Nd2CuAs2O (C2/m, monoclinic) by ML-HSE (remark: 4f levels left out) -> predicted electronic band gap 0.0 eV
tellurium trioxide (0001) [R-3c]/zinc oxide (11-20) [P6_3mc] stack by ML-r²SCAN+rVV10 with HSE06 band edges -> hole barrier from TeO3 into ZnO -1.6 eV